Machine-learned estimates follow: all values approximate what the named method would give, and none is a calculation or measurement. Some random noise has been added.

The segregation energy (dopant energy at the best interface site minus that inside the semiconductor) for the C-on-Si substitution at the interface of SiGe(001) with an overlayer of HfGe (remark: an idealized interface), according to surrogate r2SCAN, is about -0.82 eV.
Method: surrogate r2SCAN; property: segregation energy (negative when the best interface site is more stable than a site inside the semiconductor); structure: Te on a host lattice site at the boundary between Si(111) and a film of Re (hcp) (remark: an idealized interface); value: -1.12 eV.
[surrogate r2SCAN] The segregation energy (negative when the best interface site is more stable than a site inside the semiconductor) for Na at an interstitial site at the ScCo/Si(110) interface (remark: an idealized interface) is -1.5 eV.
For a single Ta interstitial at the HfGe (FeB type)/Si(001) interface (remark: an idealized interface), the surrogate r2SCAN dopant segregation energy is -3.32 eV.
Surrogate r2SCAN | Sb on the Si sublattice located at the Si(001)/ZrGe (FeB type) boundary (remark: an idealized interface) | best-site segregation energy (interface minus semiconductor interior) | -1.09 eV
If surrogate r2SCAN is used for Bi on a host lattice site in the interfacial region of FeGe (FeSi type)/Ge(110) (remark: an idealized interface), the resulting best-site segregation energy (interface minus semiconductor interior) is about -1.3 eV.
For NbGe2 (CrSi2 type) on Si(110) with one Zn atom in place of a host Si atom at the interface (remark: an idealized interface), the segregation energy (final minus initial energy as the dopant leaves the semiconductor interior for the best interface site) expected from surrogate r2SCAN is -2.0 eV.
Note that the surrogate r2SCAN segregation energy (minimum dopant energy over interface sites minus its energy within the semiconductor) for substitutional Mg on the Ge site at the interface that Ge(001) forms with Nb (remark: an idealized interface) is about -2.06 eV.
The surrogate r2SCAN value of the segregation energy (dopant energy at the best interface site minus that inside the semiconductor) for Te occupying one Ge site at the buried interface of Gd3Si5-covered Ge(111) (remark: an idealized interface) is -2.0 eV.
For the interfacial dopant segregation energy for a substitutional C atom at the plane of contact between LaSi2 and Ge(001) (remark: an idealized interface), the surrogate r2SCAN value is about -1.6 eV.
According to surrogate r2SCAN, the dopant segregation energy (best interface site relative to the semiconductor interior, negative if the interface is preferred) for a substitutional As atom at the buried interface of Au-covered SiGe(001) (remark: an idealized interface) equals about -0.64 eV.
Estimated minimum segregation energy (interface minus semiconductor interior, at the most favourable site) for the Mo3Ga/Si(001) interface with an extra F atom between lattice sites (remark: an idealized interface) (surrogate r2SCAN): -1.37 eV.
In surrogate r2SCAN, the segregation energy (negative when the best interface site is more stable than a site inside the semiconductor) associated with a single Pt interstitial at the plane of contact between TiAl and SiGe(110) (remark: an idealized interface) is about -2.13 eV.
The surrogate r2SCAN prediction for the bulk-to-interface segregation energy of substitutional Al on the Si site at the plane of contact between Cr (bcc) and Si(111) (remark: an idealized interface) is about -1.7 eV.
